Surrogate-model predictions

compound; functional; remark; work of separation [J/m²]
rhombohedral SrSn2As2(0001)/cubic InP(111)B junction; ML-predicted r²SCAN+rVV10; this method failed a lab check: work of separation; 0.49
P213 PtAl(110) on Aea2 Si2CN4(100); ML-predicted r²SCAN+rVV10; this method failed a lab check: work of separation; 1.67
cubic Ti3AlC(100)/hexagonal V2AlC(0001) junction; ML-predicted r²SCAN+rVV10; -; 4.67
Rh(001) coating on CaTiO3(001); ML-predicted r²SCAN+rVV10; this method failed a lab check: a work of adhesion's change between two substrates; 1.5
cubic InTe(100)/rhombohedral CrCl3(0001) junction; ML-predicted r²SCAN+rVV10; this method failed a lab check: work of separation; 0.25
R-3m Sr2NBr(10-14) on Fm-3m Na2Te(111); ML-predicted r²SCAN+rVV10; -; 0.55
P4/mmm CuAu(001) on I4/mmm ZrH2(101); ML-predicted r²SCAN+rVV10; -; 2.73
monoclinic NbSb2(20-1)/hexagonal TaB2(10-11) junction; ML-predicted r²SCAN+rVV10; -; 1.61